Estimates, from a fitted model

Columns: ML-estimated bandgap [eV]; ML-estimated shear modulus [GPa]
Eu2Mn2Te5 = 0.57 18.8
Cd0.94Mg0.06Cl2 = 5.86 10.8
YCoO$_{2}$ = 1.92 54
CsPb$_{0.24}$I$_{3}$Sn$_{0.76}$ = 1.29 7.4
tetragonal Ag$_{2}$FeSnSe$_{4}$ (No. 121) = 1.03 14.8
SnS$_{1.94}$Se$_{0.06}$ = 2.13 21.0
CuSe0.95S0.05O3 = 2.67 32.2
Hg$_{3}$K$_{0.5}$Rb$_{1.5}$S$_{8}$Sn$_{2}$ = 2.45 11.5
CuP8O21 = 3.68 26.7
NiP$_{0.98}$Rb$_{0.02}$S$_{3}$ = 1.68 21.3
Ni(HS)$_{2}$ = 1.75 19.1
orthorhombic Na$_{2}$CdS$_{2}$ (No. 72) = 2.89 15.9
K$_{3}$Sb$_{3}$(NdO$_{6}$)$_{2}$ = 3.67 55
B$_{2}$O$_{2.4}$Te$_{0.6}$ = 4.14 13.9
DySI0.25F0.75 = 2.88 30.4
Y$_{3}$Ge$_{6}$N$_{11}$ = 3.26 83
SbTeBr = 1.35 11.4
RbTbBeSe$_{3}$ = 2.69 18.1
orthorhombic BiSeCl (bismuth selenide chloride) (No. 62) = 1.56 12.5
Zn$_{3}$B$_{2}$As$_{4}$ = 1.42 46.4
Li$_{3}$WClO$_{4}$ = 5.19 23.5
Ba2SiTe4 = 1.75 11.5
Mg$_{0.59}$Zn$_{0.41}$O = 5.29 98
TeNCl = 2.57 9.9
Ti$_{0.78}$Ge$_{0.22}$O$_{2}$ = 3.13 84
Na2DyCu3Te4 = 1.03 16.9
CsScCdSe3 = 2.14 15.8
Rb$_{0.04}$K$_{0.96}$AsTiO$_{5}$ = 3.22 42.2
KBaCO$_{3}$F = 6.29 19.8
K$_{3}$In$_{3}$Ge$_{7}$O$_{20}$ = 4.29 39.4
K2Ag2SnS4 = 2.55 11.5
MgDyAgS3 = 2.61 30.0